orthorhombic SnSiO$_3$ (Pbcn), (010) face, from the bulk band edges by ML-r2SCAN+U => ionization potential 5.58 eV
K2Li4AsP (Pmm2), (001) surface, from the bulk band edges by ML-HSE06 hybrid DFT => ionization potential 1.78 eV